Machine-learning estimates, not calculations

Crystal  Space group  System  Functional  Result
tetragonal strontium titanium trioxide  #140  (La_Sr–Al_Sr) defect complex  ML-HSE06  pairing energy (isolated defects minus complex) for (Al_Sr-La_Sr)•• from Al_Sr• + La_Sr• -0.11 eV
indium gallium zinc oxide (InGaZnO₄)  #10  (Hf_Zn–Fe_Ga) defect complex, ordered alloy phase  estimated HSE06  pairing energy (isolated defects minus complex) for neutral defects 1.14 eV
monoclinic zirconium(IV) oxide  -  (Lu_Zr–Ga_Zr) defect complex  ML-HSE06  pairing energy (isolated defects minus complex) for neutral defects 1.42 eV
wurtzite gallium mononitride  -  (Clᵢ–Sn_Ga) defect complex  ML-estimated HSE06  pairing energy (isolated defects minus complex) for Fermi level at the valence band maximum -0.61 eV
A-type lanthanum sesquioxide  -  (Laᵢ–S_O) defect complex  ML-predicted HSE06  pairing energy (isolated defects minus complex) for neutral defects 0.58 eV
hafnium zirconate (HfZrO₄)  #7  (In_Zr–Hf_O) defect complex, ordered alloy phase  ML-predicted HSE06  pairing energy (isolated defects minus complex) for (Hf_O-In_Zr)• from Hf_O•• + In_Zr′ 1.22 eV
diamond cubic Si  Fd-3m  P on Si's site next to interstitial vanadium (V, which isn't a vacancy)  ML-HSE06  pairing energy (isolated defects minus complex) for Fermi level in the middle of the gap -0.22 eV
3C-carborundum  -  (V_Si–Ge_C) defect complex  ML-estimated HSE06  pairing energy (isolated defects minus complex) for neutral defects 2.76 eV
zinc-blende SiGe  F-43m  As on Ge's site next to a vacancy of Si, an ordered alloy  estimated HSE06  pairing energy (isolated defects minus complex) for neutral defects 1.79 eV
carbon (C)  #227  (Ga_C–Al_C) defect complex  surrogate HSE06  pairing energy (isolated defects minus complex) for Fermi level at the conduction band minimum -3.47 eV
β-gallium sesquioxide  #12  (Mn_Ga–F_O) defect complex  ML-predicted HSE06  pairing energy (isolated defects minus complex) for (F_O-Mn_Ga)• from F_O• + Mn_Ga× 0.1 eV
alpha-quartz silicon(IV) oxide  -  (N_O–Br_O) defect complex  ML-predicted HSE06  pairing energy (isolated defects minus complex) for (Br_O-N_O)•• from Br_O• + N_O• -0.31 eV
rutile SnO2  P42/mnm  interstitial H next to interstitial vanadium (V, which isn't a vacancy)  estimated HSE06  pairing energy (isolated defects minus complex) for neutral defects 0.57 eV
hafnon (hafnium(IV) silicate)  -  (In_Hf–In_Hf) defect complex  ML-estimated HSE06  pairing energy (isolated defects minus complex) for (In_Hf-In_Hf)× from In_Hf× + In_Hf× 0.58 eV
alpha-quartz germanium(IV) oxide  -  (La_Ge–F_O) defect complex  ML-HSE06  pairing energy (isolated defects minus complex) for (F_O-La_Ge)• from F_O• + La_Ge× 1.5 eV
zinc-blende gallium monoarsenide  #216  (N_As–Mn_Ga) defect complex  ML-predicted HSE06  pairing energy (isolated defects minus complex) for neutral defects 0.37 eV